# Approximate values from a learned model for known or invented materials (not simulated directly)

1. Cu₄GaY₆ [Cmcm], Cu_Y + Y_Cu antisite pair, charge: 0: ML-r²SCAN defect formation energy E_form of a closely spaced antisite pair 2.1 eV
2. β-Al₀.₅In₀.₅GaO₃/β-In₀.₂₅Ga₁.₇₅O₃ heterojunction (substrate: β-AlIn₀.₂₅Ga₀.₇₅O₃(001)): an ML model of a dielectric-dependent hybrid with spin–orbit coupling (remark: this method failed a lab check) ΔEc (β-In₀.₂₅Ga₁.₇₅O₃ relative to β-Al₀.₅In₀.₅GaO₃) -0.1 eV
3. Ge₈SSe₇ [P1̄]: ML-r2SCAN+D4 isotopically pure average lattice thermal conductivity at 300 K (r2SCAN, BTE) 4 W/m-K
4. amorphous As37Ge16Sb7Te40: ML-r2SCAN+rVV10 (remark: a learned potential made the glass) energy of formation 0.1 eV per atom